Surrogate-model predictions

crystal	symmetry	system	functional	migration barrier [eV]
SiC	P63mc	La migration by the vacancy mechanism, 4H, on C's site, paired with a vacancy of C, charge -2	ML-predicted r2SCAN	4.35